Output of a DFT surrogate for real and hypothetical materials (not calculations)

P42/n Ag4SiO4(101) on C2221 Y3TaO7(110)
functional: ML-r2SCAN+rVV10 with HSE06 band edges
valence-band offset (Ag₄SiO₄ minus Y₃TaO₇): 0.86 eV